Surrogate-model predictions (not calculations).

| Formula | Space group | Case | Method | Remark | Result |
|---|---|---|---|---|---|
| Ag2RhNi2 | Cmcm, orthorhombic | - | ML-r²SCAN+rVV10 | - | E_f 0.13 eV atom⁻¹ |
| ZnIrZr | P3m1, trigonal | Ir_Zn + Zn_Ir antisite pair, charge: 0 | ML-r²SCAN | - | formation energy of a pair of neighbouring anti-site defects 0.78 eV |
| In4S3 | Pnnm, orthorhombic | - | ML-r²SCAN+rVV10 | - | modulus of elasticity in shear 18.7 GPa |
| BaSi on β-Ga2O3(100) | - | - | ML-r²SCAN with HSE06 band edges | this method failed a lab check | electron barrier height -0.02 eV |